The following values are all machine-learning estimates of the named functional's results, rather than calculations or measurements. Some random noise has been added.

According to ML-r2SCAN, the segregation energy (dopant energy at the best interface site minus that inside the semiconductor) for the Rh2Si/Si(111) heterointerface hosting one Sc atom in an interstitial position (remark: an idealized interface) equals -3.1 eV.
System: interstitial Au at an interface site in the Na/Si(110) stack (remark: an idealized interface); functional: ML-r2SCAN; best-site segregation energy (interface minus semiconductor interior): -2.91 eV.
Our ML-r2SCAN estimate of the dopant segregation energy (positive if the dopant prefers the semiconductor interior to every interface site) for Al at a site normally held by Si at the interface between Ti2N and Si(001) (remark: an idealized interface) is about -1.1 eV.
For an interstitial Na atom at the Ge(110) face beneath a layer of Ca2In (remark: an idealized interface), the segregation energy expected from ML-r2SCAN is -0.6 eV.
What does ML-r2SCAN give for the interface segregation energy (lowest-energy interface site minus semiconductor bulk site) of interstitial Pd at the plane of contact between Yb3Si5 and SiGe(001) (remark: an idealized interface)? -3.1 eV.
The table lists the ML-r2SCAN energy of segregation (dopant at the optimal interface site minus dopant in the semiconductor) for substitutional Mg in the interfacial region of NiAs2/Si(001) (remark: an idealized interface) as -2.3 eV.
This section concerns the Cd/Si(110) heterointerface hosting the B_i defect (remark: an idealized interface), whose interface segregation energy in ML-r2SCAN is about -1.9 eV.
With the ML-r2SCAN functional, the interfacial dopant segregation energy for B at a site normally held by Si at the interface that Si(111) forms with Nb3Ge (remark: an idealized interface) works out to about -1.16 eV.
The table lists the ML-r2SCAN minimum segregation energy (interface minus semiconductor interior, at the most favourable site) for interstitial Fe at the Lu3Si5/Ge(110) interface (remark: an idealized interface) as about -3.27 eV.
ML-r2SCAN puts the energy of segregation (dopant at the optimal interface site minus dopant in the semiconductor) for the Te-on-Si substitution at the interface of amorphous Zr0.7La0.3O1.85 on Si(001) (remark: an idealized interface; a learned potential made the glass) at -0.4 eV.
In this work, the segregation energy (dopant energy at the best interface site minus that inside the semiconductor) for the Li interstitial at the buried interface of amorphous Hf0.5Zr0.5O1.45N0.36-covered Si(001) (remark: an idealized interface; a learned potential made the glass) at the ML-r2SCAN level is -1.9 eV.
This section concerns the As_Si substitutional defect at the boundary between Si(001) and a film of Ni3Sb (remark: an idealized interface), whose segregation energy per atom (most stable interface position minus a position inside the semiconductor) in ML-r2SCAN is -0.2 eV.
Estimated segregation energy per atom (most stable interface position minus a position inside the semiconductor) for a substitutional C atom placed at the Mo3Ge-on-Si(111) interface (remark: an idealized interface) (ML-r2SCAN): -0.2 eV.
Checked the ML-r2SCAN segregation energy (minimum dopant energy over interface sites minus its energy within the semiconductor) for the Cl_i defect at the buried interface of Bi (arsenic type)-covered SiGe(001) (remark: an idealized interface) and got -3.12 eV.
What does ML-r2SCAN give for the energy of segregation (dopant at the optimal interface site minus dopant in the semiconductor) of the Y5Ge3 (Mn5Si3 type)/Si(111) heterointerface hosting a substitutional N atom (remark: an idealized interface)? about -3.25 eV.
Estimated interfacial dopant segregation energy for substitutional B at the interface that SiGe(001) forms with amorphous Al0.6Hf0.4O1.7 (remark: an idealized interface; a learned potential made the glass) (ML-r2SCAN): -0.2 eV.
For substitutional Zn on the Si site located at the Si(111)/Re boundary (remark: an idealized interface), ML-r2SCAN gives the segregation energy (negative when the best interface site is more stable than a site inside the semiconductor) as about -1.5 eV.
The ML-r2SCAN value of the interfacial dopant segregation energy for substitutional Bi on the Si site at the junction of MoN and Si(001) (remark: an idealized interface) is -0.4 eV.
